Estimates for ideal, clean interfaces

- film of P2_1/m MoTe2(001) on I4/m Nb5Se4(100): surrogate r2SCAN+rVV10 work of separation 0.2 J/m²
- film of P4_132 Mo3Al2C(100) on Cmcm TiSi2(001): surrogate r2SCAN+rVV10 work of separation 3.5 J/m²
- film of Fd-3m LaMg2(110) on C2/m BaBiO3(111): surrogate r2SCAN+rVV10 (remark: this method failed a lab check: work of separation) work of separation 3.8 J/m²
- film of Pnma BiCuS2(001) on P-3m1 La2O2S(01-11): surrogate r2SCAN+rVV10 work of separation 0.6 J/m²
- I4/mcm Ir3Si(101) on F-43m AlP(110): surrogate r2SCAN+rVV10 (remark: this method failed a lab check: work of separation) work of separation 2.8 J/m²
- P63/mmc TaS2(0001) on P-6m2 WN(10-10): surrogate r2SCAN+rVV10 work of separation 0.7 J/m²
- film of Pnma Ca3AsN(110) on R-3m CdCl2(0001): surrogate r2SCAN+rVV10 work of separation 0.3 J/m²
- Fm-3m NbC(100) on Fm-3m SnF3(100): surrogate r2SCAN+rVV10 (remark: this method failed a lab check: work of separation) work of separation 0.8 J/m²
- film of R-3m CdCl2(0001) on I-42m Ag2BaGeS4(100): surrogate r2SCAN+rVV10 work of separation 0.2 J/m²
- I4/mmm In(101) on I4/mmm RbAgO(101): surrogate r2SCAN+rVV10 (remark: this method failed a lab check: work of separation) work of separation 0.5 J/m²
- film of Pm-3m HoRh(110) on P4_132 Ta3Al2C(100): surrogate r2SCAN+rVV10 work of separation 3.5 J/m²
- Fm-3m VH2(111) on I4/mcm Hf2Si(101): surrogate r2SCAN+rVV10 work of separation 2.8 J/m²
- Co(0001)/Ti5Si3(10−10): surrogate r2SCAN+rVV10 (remark: this method has passed no lab check, and failed one on pairs that react) work of separation 4.4 J/m²
- film of Im-3m Li(110) on P4_2/mnm GeO2(110): surrogate r2SCAN+rVV10 (remark: this method failed a lab check: work of separation) work of separation 2.4 J/m²
- film of Pm-3m AuZn(111) on Fm-3m Co2MnSi(111): surrogate r2SCAN+rVV10 work of separation 3.3 J/m²
- I-42d CuBSe2(101) on Pnma SrCaSi(001): surrogate r2SCAN+rVV10 work of separation 1.6 J/m²
- Fm-3m Co2MnSn(100) on Fm-3m LaMg3(110): surrogate r2SCAN+rVV10 work of separation 3.2 J/m²
- film of P4/mbm Mo3B2(201) on Fm-3m VN(100): surrogate r2SCAN+rVV10 work of separation 2.4 J/m²
- P63/mcm Hf5Si3(10-10) on Fm-3m Mg2Ge(110): surrogate r2SCAN+rVV10 (remark: this method failed a lab check: work of separation) work of separation 2.6 J/m²
- film of P6_3/mmc Pt2Si3(10-10) on Pnma Sb2Se3(100): surrogate r2SCAN+rVV10 (remark: this method failed a lab check: work of separation) work of separation 0.8 J/m²
- film of Pm-3m TiRe(110) on Fd-3m LaMg2(110): surrogate r2SCAN+rVV10 work of separation 3 J/m²
- film of P3_121 IrGe4(0001) on P6_3/mmc Mg(10-11): surrogate r2SCAN+rVV10 work of separation 2.1 J/m²
- film of P4_2/mnm ZnF2(100) on P4_2/m PdS(001): surrogate r2SCAN+rVV10 work of separation 0.5 J/m²
- Ce(001)/OsB2(210): surrogate r2SCAN+rVV10 (remark: this method has passed no lab check, and failed one on pairs that react) work of separation 3.8 J/m²